Estimates, from a fitted model

# ML-estimated highest Raman-active frequency [cm⁻¹]
Na2Ga8S13: 420
Cs2NaGd0.99V0.01Cl6: 270
Sn2LiAs2: 290
Sm2Ba3H12: 1200
ScMg3P7O22: 1300
SrTiGe3O9: 940
TaSnS: 360
CsGdTe2: 140
MgCoP2O7: 1200
NaSi2Ag: 520
Bi4Fe3Zn2GdO14: 700
Na9VFe4O13: 780
TaSb: 210
P-1 K2C4O9: 1700
MoMgCa2O6: 800
ZnLi2SiO4: 910